According to an ML model of a dielectric-dependent hybrid + spin-orbit coupling, the KTaO3/LaGa0.25Sc0.75O3 heterojunction, pseudomorphic on LaGa0.25Sc0.75O3(001) (remark: this method failed a lab check) has an electron barrier from the first layer into the second of 2.74 eV.

According to ML-HSE06, on the structure from r2SCAN+rVV10, BiSb3S6 (R3m, rhombohedral) has an electronic permittivity of 14.4.

According to ML-r2SCAN, a neutral N vacancy in Ca4Al2N (I41/amd) (N-rich) has a formation energy of 3.33 eV.

According to ML-r2SCAN, Al4CuRhBa2 (F-43m, cubic) has a plasma frequency of 3.35 eV.

At the ML-HSE06 + spin-orbit coupling level, the Si0.46875Ge0.53125/Si0.90625Ge0.09375 heterojunction, pseudomorphic on Si0.125Ge0.875(001) (remark: this method failed a lab check) shows an electron barrier from the first layer into the second of -0.40 eV.

At the ML-HSE06 level, Cr4FeCuSe8 (F-43m, cubic) shows an electronic permittivity of 12.2.

At the ML-r2SCAN+U and HSE06 level, Co5SbO8 (R3, rhombohedral) shows an electronic permittivity of 4.76.

At the ML-r2SCAN+rVV10 with HSE06 band edges level, WSe2(0001) with a NiAl(110) overlayer (remark: this method failed a lab check) shows an electron barrier of 0.63 eV.